Output of a DFT surrogate for materials that may not exist

When neutral Vac_Rh in TiRhPd2 (P6_3/mmc) (Rh-rich chemical potentials) is calculated with ML-r2SCAN meta-GGA, the ΔE_f is 1.78 eV.
When a neutral As vacancy in Ni3As4 (R-3m) (As-rich) is calculated with ML-r2SCAN meta-GGA, the ΔE_f is 1.47 eV.
We ran ML-r2SCAN meta-GGA on neutral Vac_Ni in Ni4Au4SeS7 (P-6m2) (Ni-rich chemical potentials) and found that its ΔE_f is 1.60 eV.
We ran ML-r2SCAN meta-GGA on neutral Vac_Ba in BaCo2Sn2 (I4/mmm) (Ba-rich chemical potentials) and found that its ΔE_f is 3.37 eV.
We ran ML-r2SCAN meta-GGA on neutral Vac_Pt in Nb6Zn3Pd2Pt (Imm2) (Pt-rich chemical potentials) and found that its ΔE_f is 3.81 eV.
We ran ML-r2SCAN meta-GGA on neutral Vac_O in Nb3PO10 (C222_1) (O-rich chemical potentials) and found that its ΔE_f is 3.42 eV.
When neutral Vac_O in NiSe2O7 (P2_1/c) (O-rich chemical potentials) is calculated with ML-r2SCAN meta-GGA, the ΔE_f is 1.05 eV.
We ran ML-r2SCAN+rVV10 on neutral Vac_Se in Si2Ag6SnSe9 (R-3m) (Se-rich chemical potentials) and found that its ΔE_f is 1.18 eV.
We ran ML-r2SCAN meta-GGA on neutral Vac_Pt in Hf5Si4Ni9Pt2Rh2 (Pmmm) (Pt-rich chemical potentials) and found that its ΔE_f is 2.54 eV.
When neutral Vac_O in aluminium phosphate (P-6m2) (O-rich chemical potentials) is calculated with ML-HSE06 hybrid DFT, the ΔE_f is 4.19 eV.
We ran ML-r2SCAN meta-GGA on a neutral Te vacancy in Al2GeTe (I-42d) (Te-rich) and found that its ΔE_f is 3.97 eV.
We ran ML-r2SCAN meta-GGA on neutral Vac_W in Tl7Cu6Hg5As8W2 (Cm) (W-rich chemical potentials) and found that its ΔE_f is 1.05 eV.
We ran ML-r2SCAN meta-GGA on neutral Vac_Pt in Pd3Pt3Ge2 (Pmmm) (Pt-rich chemical potentials) and found that its ΔE_f is 0.88 eV.
We ran ML-r2SCAN meta-GGA on a neutral Ir vacancy in GdIrSe3 (Pnma) (Ir-rich) and found that its ΔE_f is 1.92 eV.
We ran ML-r2SCAN meta-GGA on neutral Vac_F in potassium hexafluorostannate (P6_3mc) (F-rich chemical potentials) and found that its ΔE_f is 4.96 eV.
We ran ML-r2SCAN+rVV10 on neutral Vac_Te in In4GeTe4 (I-4) (Te-rich chemical potentials) and found that its ΔE_f is 2.23 eV.
When neutral Vac_O in Cs2Be2O3 (P2_1/c) (O-rich chemical potentials) is calculated with ML-r2SCAN+U, the ΔE_f is 6.52 eV.
When neutral Vac_Sr in SrHgSn (P6_3mc) (Sr-rich chemical potentials) is calculated with ML-r2SCAN meta-GGA, the ΔE_f is 2.33 eV.
When a neutral Au vacancy in La2Au4GeSi3 (P-4m2) (Au-rich) is calculated with ML-r2SCAN meta-GGA, the ΔE_f is 0.94 eV.
We ran ML-r2SCAN meta-GGA on neutral Vac_Sm in samarium stannate (P2_1/c) (Sm-rich chemical potentials) and found that its ΔE_f is 13.93 eV.
We ran ML-r2SCAN+U on neutral Vac_Mn in Mn3PbC4O12 (R-3m) (Mn-rich chemical potentials) and found that its ΔE_f is 5.28 eV.
When neutral Vac_Sc in DyYScAgO (P-6) (Sc-rich chemical potentials) is calculated with ML-r2SCAN meta-GGA, the ΔE_f is 2.07 eV.
We ran ML-r2SCAN meta-GGA on neutral Vac_Mn in LiMnTe2 (I-42d) (Mn-rich chemical potentials) and found that its ΔE_f is 2.61 eV.
When neutral Vac_Te in MgTl2Te4 (I-4) (Te-rich chemical potentials) is calculated with ML-r2SCAN+rVV10, the ΔE_f is 1.35 eV.
We ran ML-r2SCAN meta-GGA on a neutral Ba vacancy in BaGa2Sn2 (I4/mmm) (Ba-rich) and found that its ΔE_f is 3.01 eV.
When neutral Vac_O in Th3Cu4P4O2 (I4/mmm) (O-rich chemical potentials) is calculated with ML-r2SCAN meta-GGA, the ΔE_f is 6.08 eV.
When a neutral O vacancy in MgCrO4 (P-1) (O-rich) is calculated with ML-r2SCAN meta-GGA, the ΔE_f is 3.14 eV.
When a neutral Cu vacancy in Rb3Cu7O5 (R3m) (Cu-rich) is calculated with ML-r2SCAN meta-GGA, the ΔE_f is 0.77 eV.
We ran ML-r2SCAN meta-GGA on neutral Vac_Cs in CsHgInF6 (Imma) (Cs-rich chemical potentials) and found that its ΔE_f is 6.12 eV.
When neutral Vac_O in CsBa6Zr7O21 (P2/m) (O-rich chemical potentials) is calculated with ML-r2SCAN meta-GGA, the ΔE_f is 0.07 eV.
When neutral Vac_O in In2MoO3 (P2_1/c) (O-rich chemical potentials) is calculated with ML-r2SCAN meta-GGA, the ΔE_f is 4.21 eV.
We ran ML-r2SCAN meta-GGA on neutral Vac_Sb in GaPt4Sb6 (C2/c) (Sb-rich chemical potentials) and found that its ΔE_f is 1.97 eV.